Surrogate-model predictions

quartz-type GeO2, complex of a C_Ge substitution and Sn substituting for Ge | estimated HSE06 (remark: shallow levels aren't counted) | position of the +1/0 level above the VBM 0.79 eV
bulk hexagonal BN, C replacing a N atom next to Mo in place of one B atom | surrogate HSE06 (remark: shallow levels aren't counted) | transition level above valence band (+2/+1) 1.31 eV
alpha-Al2O3 (R-3c), complex of lithium substituting for aluminum and the aluminum vacancy | ML-estimated HSE06 (remark: shallow levels aren't counted) | +2/+1 level, VBM-referenced 0.47 eV